Surrogate-model predictions

Crystal & Theory & Remark & W$_{sep}$ [J/m2] \\
\hline
cubic HoTl(100) grown on trigonal Mg$_4$Ta$_2$O$_9$(0001) & ML-r2SCAN+rVV10 & this method failed a lab check: work of separation & 1.7 \\
Pca21 PtGeSe(100) on P-4m2 AlInAs2(001) [zincblende (100)] & ML-r2SCAN+rVV10 & - & 1.1 \\
hexagonal Nb$_5$N$_6$(0001) grown on c-BN(111)B & ML-r2SCAN+rVV10 & this method failed a lab check: work of separation & 3.8 \\
P-3m1 Tm2O2S(0001) on P21/m PbTi3O7(001) & ML-r2SCAN+rVV10 & - & 1.8 \\
orthorhombic Ag$_3$Sn(001) grown on tetragonal Sn(100) & ML-r2SCAN+rVV10 & - & 1.1 \\
hexagonal Y$_5$Ge$_3$(0001) grown on α-Ti$_3$AlC$_2$(0001) & ML-r2SCAN+rVV10 & - & 3.2 \\
rhombohedral SrSn$_2$As$_2$(0001) grown on monoclinic HfSe$_3$(001) & ML-r2SCAN+rVV10 & this method failed a lab check: work of separation & 0.4 \\
tetragonal Ni$_3$P(110) grown on fcc Rh(110) & ML-r2SCAN+rVV10 & - & 3.5 \\
tetragonal Ta$_5$Si$_3$(110) grown on C15 ScNi$_2$(111) & ML-r2SCAN+rVV10 & - & 4.5 \\
rhombohedral MoB2-structured MoB$_2$(01−12)–AgMg(110) interface & ML-r2SCAN+rVV10 & this method has passed no lab check, and failed one on pairs that react & 2.5 \\
β′-NbRu(101) grown on brownmillerite Ba$_2$In$_2$O$_5$(100) & ML-r2SCAN+rVV10 & this method failed a lab check: work of separation & 3.1 \\
X$_1$-La$_2$SiO$_5$(10-1) grown on monoclinic Al$_2$Ge$_2$O$_7$(100) & ML-r2SCAN+rVV10 & - & 1.1 \\
molybdite-structured MoO$_3$(100)–Mo(110) interface & ML-r2SCAN+rVV10 & this method failed a lab check: a work of adhesion's change between two substrates & 2.5 \\
matlockite-structured LaOCl(001)–La(001) interface & ML-r2SCAN+rVV10 & this method failed a lab check: a work of adhesion's change between two substrates & 0.6 \\
P63/mmc Hf(0001) on R-3m Ba3P2O8(0001) & ML-r2SCAN+rVV10 & this method failed a lab check: work of separation & 0.6 \\
tetragonal Zr$_2$Si(211) grown on tetragonal Nb$_4$O$_5$(100) & ML-r2SCAN+rVV10 & - & 3.6 \\
Im-3m V(100) on F-43m ScNiBi(110) & ML-r2SCAN+rVV10 & this method failed a lab check: work of separation & 2.6 \\
hexagonal Hf(10-10) grown on orthorhombic ScGe$_2$(010) & ML-r2SCAN+rVV10 & - & 4.1 \\
orthorhombic CaH$_2$(011) grown on stannite Cu$_2$CdGeTe$_4$(103) & ML-r2SCAN+rVV10 & - & 0.8 \\
hexagonal La(0001) grown on cubic PbTiO$_3$(100) & ML-r2SCAN+rVV10 & this method failed a lab check: work of separation & 2.8 \\
tetragonal HfSiS(001) grown on monoclinic ZnAs$_2$(100) & ML-r2SCAN+rVV10 & this method failed a lab check: work of separation & 0.3 \\
L12 VIr$_3$(110) grown on orthorhombic LaGaO$_3$(001) & ML-r2SCAN+rVV10 & this method failed a lab check: work of separation & 2.6 \\
orthorhombic Ag$_3$Sn(100) grown on cubic MgAu(111) & ML-r2SCAN+rVV10 & - & 1.7 \\
tetragonal Zr$_5$Te$_4$(110) grown on CsCl-type YbIn(100) & ML-r2SCAN+rVV10 & - & 1.4 \\
hexagonal TaSi$_2$(0001) grown on rhombohedral ZnGeO$_3$(0001) & ML-r2SCAN+rVV10 & this method failed a lab check: work of separation & 1.5 \\
tetragonal Co$_2$B(101) grown on cubic Mg$_2$Sn(110) & ML-r2SCAN+rVV10 & this method failed a lab check: work of separation & 2.5 \\
Pnnm Ti2Se(100) on P42/mnm Ti2N(110) & ML-r2SCAN+rVV10 & - & 3.5 \\
orthorhombic perovskite-structured LaScO$_3$(100)–Ag(111) interface & ML-r2SCAN+rVV10 & this method failed a lab check: a work of adhesion's change between two substrates & 0.8 \\
Fd-3m YNi2(111) on Fm-3m Pt(111) & ML-r2SCAN+rVV10 & - & 4.4 \\
TaN(10-11) (P-6m2) grown on hexagonal WC(10-11) & ML-r2SCAN+rVV10 & - & 6.5 \\
rhombohedral Bi$_4$Se$_3$(0001) grown on rhombohedral KLaS$_2$(10-11) & ML-r2SCAN+rVV10 & this method failed a lab check: work of separation & 0.3 \\
hexagonal Ti$_2$GaC(0001) grown on kagome CoSn(0001) & ML-r2SCAN+rVV10 & - & 4.9 \\